Machine-learning estimates, not calculations

Within ML-estimated HSE06, substitutional Pd complexed with substitutional B (PdSi–BSi) in diamond cubic silicon is found to have a binding energy (positive if they attract) (B_Si(-1) + Pd_Si(+1) → B_Si–Pd_Si(0)) of 0.45 eV.
Within ML-predicted HSE06, a Li interstitial defect complexed with Na replacing Ga (Li_{i}–Na_{Ga}) in zinc-blende gallium(III) arsenide (space group F-43m, no. 216) is found to have a binding energy (positive if they attract) (Na_Ga(-2) + Li_i(+1) → Na_Ga–Li_i(-1)) of 0.83 eV.
A Ni interstitial defect complexed with a F interstitial defect (Ni_{i}–F_{i}) in zinc-blende Si0.5Ge0.5 (space group F-43m, no. 216) (ordered alloy) was studied in ML-estimated HSE06, where its binding energy (positive if they attract) (F_i(+1) + Ni_i(0) → F_i–Ni_i(+1)) equals 0.31 eV.
Within estimated HSE06, Si replacing Mo complexed with La replacing Mo (SiMo–LaMo) in 2H-molybdenum disulphide (space group P63/mmc, no. 194) is found to have a binding energy (positive if they attract) (La_Mo(0) + Si_Mo(0) → La_Mo–Si_Mo(0)) of 1.11 eV.
Within surrogate HSE06, Na on Mg's site next to Re on Mg's site in MgO (space group Fm-3m) is found to have a binding energy (positive if they attract) (Na_Mg(-1) + Re_Mg(-1) → Na_Mg–Re_Mg(-2)) of -0.33 eV.
Within ML-HSE06, Ga replacing Y complexed with C replacing O (GaY–CO) in cubic yttria is found to have a binding energy (positive if they attract) (between neutral defects) of 1.66 eV.
A Ni interstitial defect complexed with Ge replacing In (Ni_{i}–Ge_{In}) in cubic indium(III) oxide was studied in ML-estimated HSE06, where its binding energy (positive if they attract) (Fermi level at the host's own trapped hole's level) equals -0.48 eV.
Within estimated HSE06, a vanadium interstitial defect complexed with Ga replacing Si in α-quartz silicon dioxide (space group P3221, no. 154) is found to have a binding energy (positive if they attract) (Ga_Si(-1) + vanadium_i(0) → Ga_Si–vanadium_i(-1)) of 0.49 eV.
Re replacing W complexed with Re replacing W (ReW–ReW) in 2H-tungsten diselenide was studied in ML-estimated HSE06, where its binding energy (positive if they attract) (between neutral defects) equals 0.47 eV.
Within ML-HSE06, a vanadium interstitial defect complexed with Sc replacing Ga in wurtzite gallium(III) nitride (space group P63mc, no. 186) is found to have a binding energy (positive if they attract) (Fermi level at mid-gap) of 0.35 eV.
Within ML-estimated HSE06, K on Hf's site next to Nb on Hf's site in monoclinic HfO2 (space group P21/c) is found to have a binding energy (positive if they attract) (K_Hf(-3) + Nb_Hf(-1) → K_Hf–Nb_Hf(-4)) of -0.52 eV.
A N vacancy complexed with Ge replacing B (VN–GeB) in h-boron nitride was studied in ML-predicted HSE06, where its binding energy (positive if they attract) (between neutral defects) equals 5 eV.
A Cl interstitial defect complexed with Hf replacing Zr (Cl_{i}–Hf_{Zr}) in monoclinic zirconium dioxide was studied in estimated HSE06, where its binding energy (positive if they attract) (Hf_Zr(0) + Cl_i(+1) → Hf_Zr–Cl_i(+1)) equals 0.04 eV.
Within ML-HSE06, N replacing O complexed with Br replacing O (NO–BrO) in anatase titania is found to have a binding energy (positive if they attract) (Br_O(+1) + N_O(+7) → Br_O–N_O(+8)) of -0.66 eV.
Within ML-predicted HSE06, O on the Si site complexed with Nb replacing Si (OSi–NbSi) in sinoite (disilicon dinitride oxide) is found to have a binding energy (positive if they attract) (Nb_Si(0) + O_Si(0) → Nb_Si–O_Si(0)) of 1.31 eV.
Within surrogate HSE06, Cl on O's site next to interstitial F in wurtzite ZnO (space group P63mc) is found to have a binding energy (positive if they attract) (between neutral defects) of 2.69 eV.
Within ML-estimated HSE06, substitutional K complexed with substitutional Ga (KGe–GaGe) in diamond-cubic germanium is found to have a binding energy (positive if they attract) (between neutral defects) of 1.11 eV.
Within ML-estimated HSE06, a Cu interstitial defect complexed with substitutional Te (Cu_{i}–Te_{C}) in diamond (carbon) is found to have a binding energy (positive if they attract) (Te_C(+2) + Cu_i(+1) → Te_C–Cu_i(+3)) of -2.01 eV.
A Co interstitial defect complexed with a Co interstitial defect (Co_{i}–Co_{i}) in 4H-silicon carbide (space group P63mc, no. 186) was studied in surrogate HSE06, where its binding energy (positive if they attract) (Co_i(+1) + Co_i(+1) → Co_i–Co_i(+2)) equals -0.1 eV.
Within ML-HSE06, C on Ge's site next to Ga on Ge's site in α-quartz GeO2 (space group P3121) is found to have a binding energy (positive if they attract) (between neutral defects) of 0.86 eV.
A N interstitial defect complexed with C replacing O (N_{i}–C_{O}) in ceria (cerium dioxide) (space group Fm-3m, no. 225) was studied in estimated HSE06, where its binding energy (positive if they attract) (C_O(+6) + N_i(+2) → C_O–N_i(+8)) equals -1.16 eV.
Within ML-predicted HSE06, Si replacing Ga complexed with P replacing O (SiGa–PO) in InGaZnO4 (IGZO) (space group P2/m, no. 10) (ordered alloy) is found to have a binding energy (positive if they attract) (Fermi level at the valence band's top) of -3.54 eV.
Within ML-HSE06, Li on Sc's site next to interstitial Ni in cubic Sc2O3 (space group Ia-3) is found to have a binding energy (positive if they attract) (between neutral defects) of 5.64 eV.
Within surrogate HSE06, interstitial Cr next to interstitial Na in ZrSiO4 (space group I41/amd) is found to have a binding energy (positive if they attract) (Cr_i(0) + Na_i(+1) → Cr_i–Na_i(+1)) of 0.37 eV.